Machine-learning estimates, not calculations

crystal; symmetry; case; method; remark; result
2H-WSe2; P63/mmc; As_W-P_Se complex; ML-HSE06; shallow levels aren't counted; ε(-1/-2) − E_V 0.88 eV
wurtzite AlN; -; Fe_Al-In_Al pair; ML-estimated HSE06; -; binding energy of the neutral pair 0.01 eV
SiC; F-43m; P migration by the interstitial mechanism, 3C, charge +5; ML-HSE06; -; diffusion barrier 3.8 eV
Sc2O3; Ia-3; substitutional Cl on the O sublattice diffusing with a O vacancy carrying total charge +3, bixbyite; estimated HSE06; -; rate-limiting migration barrier 1.81 eV
zinc-blende GaP; -; Li on Ga's site next to Sc on Ga's site; estimated HSE06; -; binding energy (positive if they attract) (Li_Ga(-1) + Sc_Ga(0) → Li_Ga–Sc_Ga(-1)) 0.08 eV
monoclinic HfO2; P21/c; one Cr atom in an interstitial position next to Zr on the Hf sublattice; ML-HSE06; shallow levels aren't counted; E_C − ε(+4/+3) 4.58 eV
rutile (TiO2); -; Cr_i-N_i pair; ML-HSE06; -; pair binding energy at total charge +5 -0.03 eV
β-Si3N4; -; Na substituting for Si next to Zr substituting for Si; ML-estimated HSE06; shallow levels aren't counted; transition level below conduction band (-2/-3) 3.21 eV
m-ZrO2; -; P atom occupying a Zr site beside La in place of one Zr atom; ML-estimated HSE06; -; binding energy of the pair in charge state 0 0.85 eV
bixbyite Y2O3; -; V_Y defect and the Sc_Y substitutional defect on neighbouring sites; ML-predicted HSE06; -; binding energy of the pair in charge state 0 0.36 eV
diamond cubic Si; -; Cl on the Si site next to S in place of one Si atom; ML-HSE06; -; binding energy (attraction positive) for Cl_Si(+1) + S_Si(0) → Cl_Si–S_Si(+1) 2.76 eV
rutile GeO2; P42/mnm; Se on O's site next to interstitial Mn; ML-predicted HSE06; shallow levels aren't counted; CBM-referenced depth of ε(+4/+3) 3.31 eV
C; Fd-3m; mobile interstitial Cr with charge +2, diamond-cubic; ML-r2SCAN; -; migration energy 2.58 eV
zinc-blende GaAs; -; Ag_Ga-V_Ga complex; surrogate HSE06; -; pair binding energy (Ag_Ga(-1) + v_Ga(0) → Ag_Ga–v_Ga(-1)) 0.82 eV
cubic ZnSe; -; Sr at a Zn site paired with a Ti_Zn substitution; estimated HSE06; -; binding energy with the Fermi level at the conduction band's bottom 0.11 eV
Hf0.5Zr0.5O2 in hafnia's polar orthorhombic form, with Hf and Zr in alternate (001) planes; -; Na_Zr-Cu_i complex; ML-estimated HSE06; shallow levels aren't counted; transition level above valence band (+2/+1) 0.78 eV
wurtzite GaN; -; complex of La in place of one Ga atom and Sc in place of one Ga atom; surrogate HSE06; -; binding energy (positive if they attract) (Fermi level at mid-gap) 0.03 eV
rhombohedral LaAlO3; -; Sn in place of one Al atom beside a Ga atom occupying an Al site; ML-estimated HSE06; -; binding energy of the complex formed via Ga_Al(+1) + Sn_Al(+1) → Ga_Al–Sn_Al(+2) -0.07 eV
Al2O3; C2/m; Co atom at an interstitial site in charge state +2, θ-phase; ML-r2SCAN; -; rate-limiting migration barrier 0.44 eV
alpha-quartz SiO2; P3221; vacancy left by a missing Si atom in the first coordination shell of Al at a site normally held by Si; surrogate HSE06; shallow levels aren't counted; -1/-2 charge-state transition energy above the VBM 4.63 eV
rock-salt MgO; -; interstitial K and an extra H atom between lattice sites on neighbouring sites; estimated HSE06; -; binding energy (positive if they attract) (between neutral defects) 3.15 eV
zinc-blende InP; -; O on P's site next to a vacancy of P; estimated HSE06; shallow levels aren't counted; ε(+2/0) − E_V 0.74 eV
wurtzite ZnO; P63mc; N replacing an O atom next to substitutional P on the Zn sublattice; ML-HSE06; -; binding energy (positive if they attract) (Fermi level at the conduction band's bottom) 1.45 eV
rutile SnO2; -; first-neighbour pair formed by one Co atom in an interstitial position and Cl on the O sublattice; ML-predicted HSE06; -; binding energy (positive if they attract) (Cl_O(+1) + Co_i(+1) → Cl_O–Co_i(+2)) -0.37 eV